Calculated results with some random noise added

We ran approximate r2SCAN on H_i, q = +1 in GaAs (zinc-blende) and found that its activation energy for migration (in all three dimensions) is 0.92 eV.
When vacancy-mediated germanium diffusion in TiO2 [I41/amd] (anatase, on Ti's site, paired with a vacancy of Ti, charge -4) is calculated with approximate r2SCAN (remark: The r2SCAN search in 96 sites also met a path whose top is at only about 2.0 eV), the hopping barrier for long-range diffusion (within the (1 0 -1) plane) is 1.71 eV.
We ran approximate HSE06 on Na(i) [+1] in ZrSiO4 [I41/amd] (zircon-type) and found that its energy barrier for diffusion (excluding formation) (along [0 0 1]) is 0.36 eV.
We ran approximate r2SCAN on Sn atom at an interstitial site with charge 0 in ZnSe (zinc-blende) and found that its activation energy for migration (in all three dimensions) is 0.3 eV.